A fitted model's guesses for possibly hypothetical materials (not simulated directly).

ML-HSE06 on a learned potential's paths run on Ga2 K1 Na1 Te4 [C2/c, monoclinic], diffusion of interstitial Te, path: the easiest finished: migration barrier = 0.4 eV
ML-r²SCAN+rVV10 on a learned potential's paths run on Ca1 Se1 [Pnma, orthorhombic], Se vacancy diffusion, ion charge: -2, path: the easiest finished: migration barrier = 1.5 eV
ML-r²SCAN on a learned potential's paths run on C₁₆H₉MnO₆ [P1̄, triclinic], O vacancy diffusion, ion charge: -2, path: the easiest finished: migration barrier = 1.3 eV
ML-HSE06 on a learned potential's paths run on Er2 Hf2 O7 [Fd3̄m, cubic], O vacancy diffusion, ion charge: -2, path: the easiest finished: migration barrier = 0.6 eV
ML-HSE06 on a learned potential's paths run on RbHgF3 [Pm-3m], F migration by the vacancy mechanism, charge: -1, path: the easiest finished: migration barrier = 0.1 eV
ML-r²SCAN on a learned potential's paths run on LiInSnP2S [Pca21], Li migration by the interstitial mechanism, charge: 2, path: the easiest finished: migration barrier = 0.5 eV
ML-r²SCAN+U on a learned potential's paths run on In1 O2 Sn1 [R3̄m, rhombohedral], diffusion of interstitial O, path: the easiest finished: migration barrier = 0.8 eV
ML-r²SCAN+rVV10 on a learned potential's paths run on Ir1 Li1 Sb1 Sc1 [F4̄3m, cubic], Li vacancy diffusion, ion charge: -2, path: the easiest finished: migration barrier = 1.1 eV
ML-r²SCAN on a learned potential's paths run on Ge1 Rb2 S4 Zn1 [I4̄2m, tetragonal], diffusion of interstitial Rb, ion charge: 1, path: the easiest finished: migration barrier = 0.3 eV
ML-r²SCAN on a learned potential's paths run on Bi2 Sn5 [P1̄, triclinic], diffusion of interstitial Sn, path: the easiest finished: migration barrier = 0.2 eV
ML-HSE06 on a learned potential's paths run on MgGeN2 [I-42d], Mg migration by the vacancy mechanism, charge: 2, path: the easiest finished: migration barrier = 1.1 eV
ML-HSE06 on a learned potential's paths run on H1 N1 Sr1 [Pnma, orthorhombic], Sr vacancy diffusion, ion charge: 3, path: the easiest finished: migration barrier = 0.9 eV
ML-HSE06 on a learned potential's paths run on zinc-blende BeTe, diffusion of interstitial Be, ion charge: 2, path: the easiest finished: migration barrier = 0.3 eV
ML-HSE06 on a learned potential's paths run on Cu1 Ga1 Te2 [I4̄2d, tetragonal], diffusion of interstitial Cu, ion charge: 1, path: the easiest finished: migration barrier = 0.1 eV
ML-HSE06 on a learned potential's paths run on Ce1 Mg1 N1 Sb1 [P4/nmm, tetragonal], Ce vacancy diffusion, ion charge: 3, path: the easiest finished: migration barrier = 2.1 eV
ML-r²SCAN on a learned potential's paths run on C3 Mg1 Ti4 [R3̄m, rhombohedral], Mg vacancy diffusion, path: the easiest finished: migration barrier = 0.9 eV
ML-r²SCAN on a learned potential's paths run on P1 Pt1 [P6̄m2, hexagonal], P vacancy diffusion, path: the easiest finished: migration barrier = 1.1 eV
ML-HSE06 on a learned potential's paths run on monazite-type LaCrO₄, Cr vacancy diffusion, ion charge: 1, path: the easiest finished: migration barrier = 1.9 eV
ML-HSE06 on a learned potential's paths run on GeSb2Te4 [R-3m], Te migration by the vacancy mechanism, charge: -2, path: the easiest finished: migration barrier = 1.0 eV
ML-r²SCAN on a learned potential's paths run on Mg1 Nb1 O4 [P1̄, triclinic], diffusion of interstitial Nb, ion charge: 2, path: the easiest finished: migration barrier = 1.5 eV
ML-r²SCAN on a learned potential's paths run on Pb3 Sn1 [P4̄m2, tetragonal], Pb vacancy diffusion, path: the easiest finished: migration barrier = 0.3 eV
ML-HSE06 on a learned potential's paths run on PuV4O12 [Pbcn], V migration by the interstitial mechanism, charge: 3, path: the easiest finished: migration barrier = 1.5 eV
ML-r²SCAN+U on a learned potential's paths run on TiSbO2 [Pmc21], O migration by the interstitial mechanism, path: the easiest finished: migration barrier = 0.7 eV
ML-r²SCAN on a learned potential's paths run on Al2 O4 Sr1 [Fd3̄m, cubic], Sr vacancy diffusion, ion charge: 2, path: the easiest finished: migration barrier = 0.8 eV